Estimates, from a fitted model

# ML-estimated electrical resistivity [μΩ cm]; ML-estimated highest Γ-point phonon frequency [cm⁻¹]; ML-estimated Debye temperature [kelvin]
ZrMn4In is 134 290 364
Ti5Si3O is 76 530 607
HfV6Sn6 is 167 310 389
SrCr2P2 is 51 370 345
EuAgSe2 is 291 160 187
RbRe2O6 is 104 820 333
Al2Ta is 43.7 420 417
CaSb2Pd2 is 26.1 200 204
Ti4FeC5 is 88 720 872
Ho(Sb3Co)4 is 111 260 296
AgYC is 97 730 331
Zr2NiAl4Ge2 is 70 380 408
GdIr3B is 93 470 283
Sm2AlPt2 is 62 260 228
Y2Cr2C3 (C2/m) is 101 790 461
Ba2Fe5Ge4 is 280 290 284
ReSnAs is 163 270 306
SNb0.04Ta1.96 is 187 380 300
YRhSi3 is 47.9 420 401
YbCdRh4 is 48.2 250 254
NiTe1.72S0.05 is 51 250 227
Ta0.73Mo0.27 is 17.0 220 284
Ca3MgN is 36.9 310 369